Output of a DFT surrogate for known or invented materials (not simulated directly).

We ran ML-hybrid DFT (HSE06) on monoclinic Gd$_3$Lu$_5$Fe$_{15}$O$_{36}$ in C2, #5 and found that its ε$_{inf}$ is 5.70.
When the (12-35) surface of NbAg4 in R-3m is calculated with ML-DFT (r2SCAN), the E$_{vac}$ − E$_F$ is 4.30 eV.
When triclinic LiSm$_6$ReMo$_3$O$_{22}$ in P$\bar{1}$, #2 is calculated with ML-DFT (r2SCAN) (remark: 4f levels left out), the predicted E$_g$ is 2.38 eV.
We ran ML-r2SCAN+rVV10 with HSE06 band edges on I41/amd ScVO4(101) on P-3m1 Hf2N2S(01-11) and found that its valence band discontinuity ΔE$_v$ (positive if higher in the film) is -3.16 eV.
We ran an ML model of the study of a defect (r2SCAN, against HSE06's band edges) on a Mg-on-Si substitution in cubic SiC in F$\bar{4}$3m, #216 (remark: further charges may be stable) and found that its mid-gap defect formation energy in the most favourable chemical-potential limit is 4.13 eV.
When S$_{0.62}$Sb$_{0.38}$ glass is calculated with ML-r2SCAN+D3 (remark: a learned potential made the glass), the predicted band gap E$_g$ excluding band-tail states is 1.75 eV.
We ran an ML model of a dielectric-dependent hybrid+SOC on PbSnO3/KTa0.75Nb0.25O3 on BaSn0.5Ti0.5O3(001) (remark: this method failed a lab check) and found that its conduction band discontinuity ΔE$_c$ (positive if higher in the second layer) is -0.17 eV.
We ran ML-r2SCAN+rVV10 on K(110) in contact with In$_2$O$_3$(110) (bixbyite structure) (remark: this method failed a lab check) and found that its ideal work of separation is 1.26 J/m^2.